ML estimates (not calculations).

crystal  space group  theory  T_lum (film thickness 10 nm) [%]
HfIr2Cu  Fm-3m  ML-DFT-r2SCAN  23.0